Machine-learning estimates, not calculations

| Crystal | Functional | Remark | Ideal work of separation [J/m^2] |
|---|---|---|---|
| P-62m TaN(11-20) on I-4 Ni3P(110) | surrogate r²SCAN+rVV10 | - | 2.22 |
| Ta2C(0001) (P-3m1) grown on AuSn4(010) (Ccce) | surrogate r²SCAN+rVV10 | - | 3.15 |
| YNi2(110) (Fd-3m) grown on Cu(111) (Fm-3m) | surrogate r²SCAN+rVV10 | - | 3.36 |
| P42/mnm MoO2(101) on R3c BiAlO3(11-20) | surrogate r²SCAN+rVV10 | this method failed a lab check: work of separation | 1.85 |